Learned estimates of DFT results for known or invented materials (not first-principles results).

Calculations on Cu-doped Ti at 550 K with ML-r2SCAN meta-GGA yield a free energy of segregation to grain boundaries of -0.4 eV.

With ML-r2SCAN+U, we obtain for orthorhombic Cu2ZrO3 in Pnna a hole mass of 6 m_e.

With ML-r2SCAN+rVV10, we obtain for Ba2TiSe4 in P21/m a predicted band gap of 2.2 eV.

With ML-r2SCAN meta-GGA, we obtain for the (111) surface of Ca3MgSi4O12 in Ia-3 (from the bulk band edges) an ionization energy of 6.8 eV.

Calculations on monolayer MoSSe (S side down) on TiS2 with ML-r2SCAN+rVV10 with HSE06 band edges (remark: this method failed a lab check) yield an electron barrier of 1.4 eV.

With ML-r2SCAN+rVV10, we obtain for a film of Ag(001) on B-terminated NbB2(0001) (remark: this method failed a lab check) a work of separation of 2.4 J/m².

Calculations on tetragonal Ag4HfSe4 in I-42m with ML-r2SCAN+rVV10 yield a hole mass of 1.3 m_e.

Calculations on the (10-10) face of hexagonal Zr3Ta2Si3 in P63/mcm with an ML model of the study of adsorption in HSE06+D4 (starting from r2SCAN's structures) yield an adsorption energy of H by HSE06+D4 of -1.4 eV.

With ML-HSE06+SOC, we obtain for InGaP (In content 50%)/GaAsP (P content 68.75%) on a (110) ZnSe substrate (remark: this method failed a lab check) a hole barrier from the first layer into the second of -0.2 eV.

Calculations on a P6422 TaSi2(0001)/P21/m Ir4Si5(100) junction with ML-r2SCAN+rVV10 (remark: this method failed a lab check) yield a work of separation of 3.6 J/m².

Calculations on Pm-3m CsCl(100)/Cmc21 SrBi2Ta2O9(100) with ML-r2SCAN+rVV10 with HSE06 band edges yield a valence offset (film less substrate) of -0.1 eV.

Calculations on tetragonal Ge3P4 in I-42m with ML-r2SCAN meta-GGA yield a shear modulus of 45 GPa.